Estimates, from a fitted model

Columns: ML-estimated band gap [electronvolts]; ML-estimated shear modulus [GPa]; ML-estimated atomic volume [Å^3]
Cd2BaBr4Cl2: 4.4 10.5 29.5
Sn2Cs2Br5Cl: 1.9 8.7 38.1
Cu0.35Ga1.65S2.8: 2.5 28.5 20.5
Bi2S2O0.96Te0.04: 0.9 27.7 22.2
As2S2Se [R-3m]: 1.8 16.1 23.3
MgBa3Ge2O8: 5.4 48.1 15.11
ZnV1.94P0.06O6: 2.1 34.6 11.27
Ca0.9Sr0.1O [Fm-3m]: 6.6 75 14.24
ErGa0.95Pd0.05O3: 3.9 84 11.60
Ir2BaSeO8 [Pnma]: 1.3 31.5 14.17
Ba3.6Ca0.4Ga4GeSe12: 2.3 17.8 28.7
Sr3Cr4Cu6P6O30: 2.3 49.2 11.64
Bi0.87Y0.13VO4: 2.7 35.8 13.75
Sr1.7Ba0.3VO4: 0.42 63 13.74
Mg3Sb1.6Bi0.4: 0.42 15.3 26.5
BiI0.63Br0.37: 0.15 7.5 36.9